Estimates, from a fitted model

For each compound: ML-estimated volume per atom V₀ [Å³]; ML-estimated formation enthalpy [eV/atom]
CuUKO3: 15.60 -2.55
Th0.01PPt0.99Au: 16.39 -0.31
Sr3CaPa2O9: 15.63 -3.58
Ac2PrCoO6: 14.24 -3.13
Fe0.17Zr0.92U0.08Se2: 23.4 -1.42
NbUS: 19.04 -1.02
Gd4ThSeS2O5: 17.76 -3.48
U4As2H10N2O: 12.34 -0.82
Pb2PaYO6: 15.66 -2.77
Rb2U2.4Nb0.6CoO11: 15.88 -2.86
Sn5Mn4Pu: 19.72 -0.22
ThBrO: 22.3 -3.07
CrThSiClO5: 13.89 -3.09
AmP3O9: 13.45 -2.76
Ca5Pu3H22: 10.85 -0.55
hexagonal TlTiAmO5 (P6_3/mmc): 13.25 -2.68
O12PrU6: 14.44 -3.65
URb6O6: 22.1 -2.24
Na3UH6O8: 10.93 -1.77
orthorhombic MgUH5Sn2O4 (Pmn2_1): 12.91 -1.38
Pu2ErS3: 21.7 -2.20
UCs2F6: 20.2 -3.62
Cs2U2Au12O23F6: 16.17 -1.04
ThPIr: 19.73 -1.35
ThCu3Li4Se6: 19.67 -1.12
Sn8Ga4U: 23.8 -0.16
CrTh: 22.4 0.02
Rb4Th2Te3O15 (R-3c): 16.34 -2.25
PtThSb3: 25.4 -0.82
UMnS3: 20.1 -1.51
Ta2Pu: 20.6 -0.05
U2Cs2Te3O16: 16.89 -2.07